Estimates for ideal, clean interfaces

Formula  Functional  Remark  Interfacial work of separation [J m⁻²]
La(001)/Sn-terminated Ti2SnC(0001)  surrogate r2SCAN+rVV10  this method has passed no lab check, and failed one on pairs that react  2.6
TiSi2(111) (Fddd) covered by TiAl3(101)  surrogate r2SCAN+rVV10  -  3.1
Mo2C(101) covered by Cr(110)  surrogate r2SCAN+rVV10  -  4.1
RbAlF4(100) covered by CaTi2O4(010)  surrogate r2SCAN+rVV10  this method failed a lab check: work of separation  1